Surrogate-model predictions

{"formula": "cubic LaZn(110)/rhombohedral B6As(10-11)", "xc": "ML-r2SCAN+rVV10", "remark": "this method failed a lab check: work of separation", "work of separation [J/m²]": 3.04}
{"formula": "cubic Si(100)/perovskite CaSnO3(010)", "xc": "ML-r2SCAN+rVV10", "work of separation [J/m²]": 1.97}
{"formula": "orthorhombic Hf3AlN(021)/D022 NbGa3(112)", "xc": "ML-r2SCAN+rVV10", "work of separation [J/m²]": 3.4}
{"formula": "B2 ErMg(111)/perovskite GdGaO3(110)", "xc": "ML-r2SCAN+rVV10", "remark": "this method failed a lab check: work of separation", "work of separation [J/m²]": 2.5}
{"formula": "Pm-3m Pd3Sn(110) on R-3m RbHoO2(10-11)", "xc": "ML-r2SCAN+rVV10", "remark": "this method failed a lab check: work of separation", "work of separation [J/m²]": 1.12}
{"formula": "rhombohedral PtTe(0001)/orthorhombic LaRh(010)", "xc": "ML-r2SCAN+rVV10", "work of separation [J/m²]": 1.42}
{"formula": "P213 CoSi(100) on Pa-3 PdAs2(100)", "xc": "ML-r2SCAN+rVV10", "work of separation [J/m²]": 2.41}
{"formula": "Pd(001)/rock salt-structured ScN(001) interface", "xc": "ML-r2SCAN+rVV10", "remark": "this method failed its lab check", "work of separation [J/m²]": 2.07}
{"formula": "hexagonal WB2(0001)/rhombohedral PtTe(0001)", "xc": "ML-r2SCAN+rVV10", "work of separation [J/m²]": 2.24}
{"formula": "Zr(0001)/α-MoB-structured WB(112) interface", "xc": "ML-r2SCAN+rVV10", "remark": "this method has passed no lab check, and failed one on pairs that react", "work of separation [J/m²]": 4.57}
{"formula": "hexagonal MoC(10-10)/A15 Nb3Au(100)", "xc": "ML-r2SCAN+rVV10", "work of separation [J/m²]": 4.63}
{"formula": "R-3m HgIn(10-14) on P63mc AlN(0001)B", "xc": "ML-r2SCAN+rVV10", "remark": "this method failed a lab check: work of separation", "work of separation [J/m²]": 1.36}
{"formula": "trigonal ZrTe2(0001)/cubic BaSnO3(100)", "xc": "ML-r2SCAN+rVV10", "remark": "this method failed a lab check: work of separation", "work of separation [J/m²]": 0.37}
{"formula": "Im-3m Ta(100) on Pm-3m Fe4N(110)", "xc": "ML-r2SCAN+rVV10", "work of separation [J/m²]": 4.13}
{"formula": "B2 TiRe(110)/fluorite CaF2(110)", "xc": "ML-r2SCAN+rVV10", "remark": "this method failed a lab check: work of separation", "work of separation [J/m²]": 0.74}
{"formula": "Pnnm CaCl2(010) on Pm-3m CsPbBr3(100)", "xc": "ML-r2SCAN+rVV10", "work of separation [J/m²]": 0.45}